Surrogate-model predictions

ZrRh3(100) (Pm-3m) on top of TiH2(101) (I4/mmm) was studied in estimated r²SCAN+rVV10, where its work of separation per unit area equals 3.9 J m⁻².
Within estimated r²SCAN+rVV10, W(110) (Im-3m) on top of BiI3(01-12) (R-3) (remark: this method failed a lab check: work of separation) is found to have a work of separation per unit area of 1.8 J m⁻².
C2/m TaSb2(20-1) on I4/mmm Cs2HgO2(110) was studied in estimated r²SCAN+rVV10 (remark: this method failed a lab check: work of separation), where its work of separation per unit area equals 0.4 J m⁻².
Al(001) on top of PbO(001) was studied in estimated r²SCAN+rVV10 (remark: this method failed a lab check: a work of adhesion's change between two substrates), where its interface separation energy equals 0.4 J m⁻².
Within estimated r²SCAN+rVV10, MoB2(10-11) (R-3m) on top of CaBr2(100) (Pnnm) (remark: this method failed a lab check: work of separation) is found to have a work of separation per unit area of 1.1 J m⁻².
Within estimated r²SCAN+rVV10, Pt(111) on top of tetragonal zirconia-structured ZrO2(101) (remark: this method failed a lab check: a work of adhesion's change between two substrates) is found to have an interface separation energy of 1.3 J m⁻².
SbI3(0001) (R-3) on top of PbS(111) (Fm-3m) was studied in estimated r²SCAN+rVV10, where its work of separation per unit area equals 0.3 J m⁻².
In(001) (I4/mmm) on top of HoN(100) (Fm-3m) was studied in estimated r²SCAN+rVV10 (remark: this method failed a lab check: work of separation), where its work of separation per unit area equals 1.2 J m⁻².